Calculated results with some random noise added

At the approximate HSE06 level, a complex of substitutional lanthanum on the zirconium sublattice and a tantalum atom occupying a zirconium site in monoclinic ZrO2 shows a pair binding energy for a Fermi level at the conduction band's bottom of 0.24 eV.
According to approximate HSE06, the 1NN complex of an interstitial Cu atom with the Al-on-Hf substitution in monoclinic HfO2 has a complex binding energy with E_F at mid-gap of 0.78 eV.